# Estimates from a network trained on simulations for materials that may not exist (not first-principles results)

With ML-r²SCAN, we obtain for Tc3W on amorphous Al2O3 (remark: a learned potential made the glass) an unrelaxed work of separation of 2.2 J m⁻².
With ML-r2SCAN+rVV10 with HSE06 band edges, we obtain for Ru(0001) on BaF2(111) (fluorite structure) a Schottky barrier height for electrons of 3.4 eV.